Estimates from a network trained on simulations (not first-principles results).

Compound; Functional; φBn [eV]
Pb(001) on BiOCl(001) (matlockite structure); ML-r2SCAN+rVV10 with HSE06 band edges; -0.15
CuPd(110)/SrHfO3(001) (orthorhombic perovskite type) stack; ML-r2SCAN+rVV10 with HSE06 band edges; 2.55
Na(110)/LaPO4(001) (monazite type) stack; ML-r2SCAN+rVV10 with HSE06 band edges; 1.73
Ir(001)/C(110) (diamond structure) stack; ML-r2SCAN+rVV10 with HSE06 band edges; 4.05